ML-r2SCAN predicts that Lu2YScO6 (P21/c) (at 300 K) has an isotopically pure lattice thermal conductivity of 2.41 W/(m K).
ML-r2SCAN gives Bi$_{2}$Ca$_{3}$Ge$_{4}$S$_{14}$ (C2, monoclinic) a mean lattice thermal conductivity with one isotope of each element at 300 K by the Boltzmann equation in r2SCAN of 0.55 W/(m K).
ML-r²SCAN+rVV10 gives PaIn$_{2}$Cl$_{6}$ (P2$_{1}$/c, monoclinic) (temp. 300 K) an isotopically pure lattice thermal conductivity of 0.38 W/(m K).
ML-r2SCAN predicts that Ba5Al6Ga4O20 (P-3) has a mean lattice thermal conductivity with one isotope of each element at 300 K by the Boltzmann equation in r2SCAN of 2.13 W/(m K).
ML-r2SCAN predicts that Sc4C3 (I-43d) (at 300 K) has an isotopically pure lattice thermal conductivity of 11.1 W/(m K).
ML-r²SCAN+U predicts that GaCoCuO$_{4}$ (P4$_{1}$22, tetragonal) (temp. 300 K) has an isotopically pure lattice thermal conductivity of 19.2 W/(m K).
ML-r2SCAN predicts that AlCoGeO$_{5}$ (P$\bar{4}$2$_{1}$m, tetragonal) has a mean lattice thermal conductivity with one isotope of each element at 300 K by the Boltzmann equation in r2SCAN of 29.5 W/(m K).
ML-r²SCAN+rVV10 gives In$_{5}$As$_{3}$Se$_{3}$ (Pmm2, orthorhombic) (temp. 300 K) an isotopically pure lattice thermal conductivity of 3.4 W/(m K).